Machine-learning estimates, not calculations

Q: What does surrogate HSE06 give for the yttrium-iodine pair (YHf–IO) in monoclinic hafnium dioxide (remark: shallow levels aren't counted)?
A: The (6+/4+) transition level above the valence band is 0.44 eV.

Q: What does ML-estimated HSE06 give for the hafnium-silver pair (HfGa–AgGa) in monoclinic gallia?
A: The association energy for EF at midgap (positive means attraction) is 0.98 eV.